amorphous Bi60La24Cu16 oxynitride with 16% N by ML-r2SCAN (remark: a learned potential made the glass) => static relative permittivity 23.1
melt-quenched amorphous Si₂₂.₇Ti₁₀.₇O₆₆.₇ by ML-r2SCAN (remark: a learned potential made the glass) => static relative permittivity 6.37
melt-quenched amorphous SbTeSe (atomic ratio Sb:Te:Se = 29:11:60) by ML-r2SCAN (remark: a learned potential made the glass) => static relative permittivity 28.0
melt-quenched amorphous AsSbSeS (atomic ratio As:Sb:Se:S = 10:28:11:51) by ML-r2SCAN (remark: a learned potential made the glass) => static relative permittivity 18.1
melt-quenched amorphous La₁₈.₃Zr₁₃.₁Al₆O₆₂.₆ by ML-r2SCAN (remark: a learned potential made the glass) => static relative permittivity 22.5
amorphous Ti69Si24Fe7 oxide by ML-r2SCAN (remark: a learned potential made the glass) => static relative permittivity 17.4
amorphous Al44Si31B14Ti11 oxide by ML-r2SCAN (remark: a learned potential made the glass) => static relative permittivity 6.51
melt-quenched amorphous Y₂₃.₅Ti₆Zr₄.₁Hf₃.₇O₆₂.₈ by ML-r2SCAN (remark: a learned potential made the glass) => static relative permittivity 20.8
melt-quenched amorphous Ga₁₅.₇W₈Si₆.₃Zn₄.₉O₆₅.₁ by ML-r2SCAN (remark: a learned potential made the glass) => static relative permittivity 8.7
amorphous Fe68Al18B14 oxide by ML-r2SCAN (remark: a learned potential made the glass) => static relative permittivity 11.9
melt-quenched amorphous Ge₂₆.₁Mg₄.₅Sn₄.₂O₆₅.₂ by ML-r2SCAN (remark: a learned potential made the glass) => static relative permittivity 8.0
melt-quenched amorphous Al₂₈Ga₁₂O₆₀ by ML-r2SCAN (remark: a learned potential made the glass) => static relative permittivity 9.4